Wherever a method is named below, the value is a machine-learned estimate of what it would give, not a calculation or measurement. Some random noise has been added.

We consider the Au(111)/rock salt-type KCl(001) junction incorporating 6.0 atoms/nm² of Cl (remark: this method failed a lab check: a work of adhesion's change between two substrates), for which the estimated r2SCAN+rVV10 relaxed separation energy per unit area is 0.4 J/m2.
[estimated r2SCAN] The relaxed interfacial work of separation for the Ru(0001)/litharge-type PbO(001) boundary decorated with 5.3e14 O atoms per square centimetre (remark: not checked against measurements) is about 0.4 J/m2.
Entry for Mo(110) deposited over B at 10.5 atoms per nm² on La2SiO5(100) (X1 oxyorthosilicate structure) (remark: not checked against measurements): estimated r2SCAN relaxed film-substrate work of separation = 0.96 J/m².
The estimated r2SCAN+rVV10 number for the work of separation after relaxation of Ni(111) on SnO2(100) (rutile structure) with B at 1/2 monolayer coverage trapped beneath the film (remark: this method failed a lab check: a work of adhesion's change between two substrates) is about 3.1 J/m2.
As for Pd(111) in contact with tungsten carbide-type MoC(10-10) across an interface containing an amount of F equivalent to 0.50 ML (remark: not checked against measurements), the film-substrate work of separation (including relaxation, with the impurity remaining on the surface where it is more stable) with estimated r2SCAN comes out at 0.9 J/m².
The impurity-modified work of separation for Cr(110) in contact with TaN(001) (rock salt structure) across an interface containing Ti at a dose of 5.2e14 cm^-2 (remark: not checked against measurements), according to estimated r2SCAN, is about 2.6 J/m².
The estimated r2SCAN functional places the relaxed separation work (lower of the values for leaving the impurity on the film or on the substrate) for the NiAl(110)/TiO2-ended cubic perovskite-type SrTiO3(001) interface with Zr at a coverage of 0.38 ML (remark: not checked against measurements) at about 2.80 J/m².
The predicted work of separation after relaxation for a film of Ru(0001) on NbC(001) (rock salt structure) with 11.4 atoms/nm² of Cl at the interface (remark: not checked against measurements), using estimated r2SCAN, is 0.8 J/m².
The short answer is that the estimated r2SCAN relaxed adhesion energy (work per area to split the interface, minimized over which surface keeps the impurity) for the TiN(001)/FeB-type HfSi(111) junction incorporating an amount of S equivalent to 0.09 ML (remark: not checked against measurements) is about 0.5 J/m2.
Within the estimated r2SCAN approximation, the relaxed film-substrate work of separation for the Ni(111)/spinel-type MgGa2O4(001) junction incorporating Cl at a dose of 7.9e14 cm^-2 (remark: not checked against measurements) takes the value 0.2 J/m2.
The relaxed separation work that estimated r2SCAN assigns to Au(111) on ReO3(110) (rhenium trioxide structure) with S at 13.9 atoms per nm² where the two meet (remark: not checked against measurements) is 0.04 J/m2.
Within estimated r2SCAN, the relaxed work of separation for an interface holding an amount of F equivalent to 1 ML between Pb(111) and baddeleyite-type ZrO2(-111) (remark: not checked against measurements) comes to 1.0 J/m².
